Machine-learning estimates, not calculations

compound & space group & system & method & remark & ε(0/-1) − E_V [eV] \\
\hline
HfZrO4 & Pc & complex of La on the Zr site and an extra, interstitial Mn atom, an ordered alloy & ML-HSE06 & shallow levels aren't counted & 3.79 \\